Machine-learning estimates, not calculations

[surrogate HSE06] 4H-SiC, interstitial Na with interstitial H as its nearest neighbour: binding energy at E_F = the conduction band's bottom = 0.9 eV
[estimated HSE06] InGaZnO4 (space group P2/m), extra K atom between lattice sites with a single Ga vacancy as its nearest neighbour, an ordered alloy (remark: shallow levels aren't counted): transition level for +1/-1 relative to the VBM = 1.15 eV
[ML-HSE06] monoclinic HfO2, complex of Br in place of one O atom and Nb in place of one Hf atom: binding energy for Br_O(+3) + Nb_Hf(+1) → Br_O–Nb_Hf(+4) = -0.53 eV
[ML-estimated HSE06] wurtzite GaN, complex of a single F atom replacing N and Hf at a site normally held by Ga at nearest-neighbour separation (remark: shallow levels aren't counted): energy of the +3/+1 transition above the valence band top = 1.89 eV
[estimated HSE06] monoclinic ZrO2, Al on Zr's site next to Ba on Zr's site (remark: shallow levels aren't counted): -1/-3 thermodynamic level (from VBM) = 2.25 eV
[ML-estimated HSE06] wurtzite ZnO, substitutional Ca on the Zn sublattice paired with a Cl atom occupying an O site: binding energy, neutral complex from neutral partners = -0.08 eV
[ML-HSE06] low quartz (SiO2), interstitial O as a nearest neighbour of one K atom in an interstitial position: charge-conserving binding energy for K_i(+1) + O_i(-2) → K_i–O_i(-1) = 3.01 eV
[ML-estimated r2SCAN] Sc2O3, Mn interstitial [+4], bixbyite: migration barrier = 1.84 eV